Estimates for ideal, clean interfaces

crystal & theory & remark & work of separation [J/m²] \\
\hline
TlBiS$_2$(10-14)/cubic CdSe(110) interface & estimated r²SCAN+rVV10 & - & 0.56 \\
NaRhO$_2$(0001)/cubic ZrO$_2$(111) interface & estimated r²SCAN+rVV10 & - & 0.77 \\
GaP(100)/Tb$_2$O$_2$Te(102) interface & estimated r²SCAN+rVV10 & - & 1.05 \\
Ti(0001) in contact with C-ended W$_2$C(110) & estimated r²SCAN+rVV10 & this method has passed no lab check, and failed one on pairs that react & 5.37 \\